crystal  space group  functional  formation energy from the elements [eV atom⁻¹]
InMnF$_5$  Pbam  ML-r²SCAN+U  -2.88